CsTe₄Se₂ in P1, no. 1 / ML-r2SCAN meta-GGA / shear modulus: 4.61 GPa
Na₂S·5H₂O in Cmcm, no. 63 / ML-r2SCAN+rVV10 / shear modulus: 12.7 GPa
ordered Cu₂Sn₀.₅Ge₀.₅ in Cmcm, no. 63 / ML-DFT (PBEsol) / shear modulus: 42.9 GPa
LiSc₂O₃ in C2/m, no. 12 / ML-r2SCAN meta-GGA / shear modulus: 102 GPa